Machine-learning estimates, not calculations

Formula	Functional	Remark	Result
ZrAl$_{3}$ (001) [I4/mmm]/ThTe (110) [Pm-3m] interface	ML-predicted r2SCAN+rVV10	-	interface separation energy 1.83 J m-2
Mg (0001) [P6$_{3}$/mmc]/ScB$_{2}$ (11-20) [P6/mmm] interface	ML-predicted r2SCAN+rVV10	-	interface separation energy 2.29 J m-2
TaN (11-20) [P-62m]/CrN (100) [Fm-3m] interface	ML-predicted r2SCAN+rVV10	this method failed a lab check: work of separation	interface separation energy 2.84 J m-2
Al (111) [Fm-3m]/Tb (10-11) [P6$_{3}$/mmc] interface	ML-predicted r2SCAN+rVV10	-	interface separation energy 2.44 J m-2
CuGaTe$_{2}$ (110) [I-42d]/Na$_{2}$Te (111) [Fm-3m] interface	ML-predicted r2SCAN+rVV10	-	interface separation energy 0.3 J m-2
Y (0001)/rock salt-structured TaC (001)	ML-predicted r2SCAN+rVV10	this method has passed no lab check, and failed one on pairs that react	work of interfacial separation per unit area 2.91 J m-2
CuGaS$_{2}$ (110) [I-42d]/BN (110) [F-43m] interface	ML-predicted r2SCAN+rVV10	-	interface separation energy 0.75 J m-2
Pt (100) [Fm-3m]/Cu$_{3}$Sn (001) [Pmmn] interface	ML-predicted r2SCAN+rVV10	-	interface separation energy 3.77 J m-2
YCuS$_{2}$ (100) [Pnma]/RuSb$_{2}$ (010) [Pnnm] interface	ML-predicted r2SCAN+rVV10	-	interface separation energy 0.54 J m-2
Na$_{2}$HgO$_{2}$ (001) [I4/mmm]/BPO$_{4}$ (100) [I-4] interface	ML-predicted r2SCAN+rVV10	-	interface separation energy 0.3 J m-2
Ti$_{5}$Se$_{4}$ (100) [I4/m]/AlF$_{3}$ (10-14) [R-3c] interface	ML-predicted r2SCAN+rVV10	this method failed a lab check: work of separation	interface separation energy 0.97 J m-2
Mo$_{3}$B$_{2}$ (100) [P4/mbm]/Ag$_{2}$F (10-10) [P-3m1] interface	ML-predicted r2SCAN+rVV10	-	interface separation energy 2.79 J m-2